Rough figures, taken from calculations and perturbed at random

approximate HSE06 predicts that Au_i migration in lanthanum aluminum oxide in R-3c, #167 (rhombohedral, singly negative) has a migration barrier (within the (1 -1 2) plane) of 1.12 eV. approximate HSE06 predicts that V_Ga-mediated Zn_Ga diffusion in gallium(III) phosphide in F-43m, #216 (zinc-blende, net charge -4) (remark: The guest and the vacancy have formal charges of one sign, so they may repel, and be kept together only by the definition) has a migration barrier (in all three dimensions) of 2.09 eV.